Estimates for ideal, clean interfaces

Crystal	Method	Remark	Work of separation [J/m²]
niobium diselenide (0001) (P63/mmc)/lanthanum yttrium oxide (110) (Pnma) junction	ML-r2SCAN+rVV10	this method failed a lab check: work of separation	0.53
lithium hexafluorozirconate (10-10) (P-31m)/gold(I) iodide (001) (P42/ncm) junction	ML-r2SCAN+rVV10	-	0.17
Ti2InN(10-10) (P63/mmc)/scandium vanadate (110) (I41/amd) junction	ML-r2SCAN+rVV10	this method failed a lab check: work of separation	1.27
strontium pyroniobate (010) (Cmc21)/cadmium silicon arsenide (101) (I-42d) junction	ML-r2SCAN+rVV10	-	0.41
P6/mmm TiB2(0001) on I-42d AgGaSe2(103)	ML-r2SCAN+rVV10	this method failed a lab check: work of separation	3.33
pentatungsten trisilicide (100) (I4/mcm)/strontium sulfide (100) (Fm-3m) junction	ML-r2SCAN+rVV10	this method failed a lab check: work of separation	1.32
yttrium dititanate (100) (Fd-3m)/AgScO2(01-12) (R-3m) junction	ML-r2SCAN+rVV10	-	0.93
HoHg(100) (Pm-3m)/BST50(110) (I4mm) [perovskite (100)] junction	ML-r2SCAN+rVV10	this method failed a lab check: work of separation	2.89